Neural-network predictions for materials that may not exist (not calculations)

With ML-r2SCAN, we obtain for crystalline Zr₃TaC₄/HfO₂ (remark: a learned potential made the glass; this method failed a lab check) an effective work function (EWF) of 4.1 eV.

With ML-r2SCAN, we obtain for La2Sr5Ca2 (C2/m) a predicted band-gap energy of 0.0 eV.